Crystal; Space group; Theory; Volume-specific absorption cross-section σ_abs/V of a small sphere in H₂O (400–700 nm) [μm²/μm³]
Al9Cd2Fe6Pd6Au4; P42/mnm; ML-r²SCAN; 17.8
ZnSn2; P-3m1; ML-r²SCAN; 5.25
AgPdBa2Sb2; P-6m2; ML-r²SCAN+rVV10; 17.9
DyB2Pt2; P4/mbm; ML-r²SCAN; 18.8
GaBa2Ge; Amm2; ML-r²SCAN; 14.4
AgYGe6; P4/mmm; ML-r²SCAN; 9.6
Ru4NiGe5; P4/mmm; ML-r²SCAN; 13.1
Au5Pt3La4; Pm; ML-r²SCAN; 16.7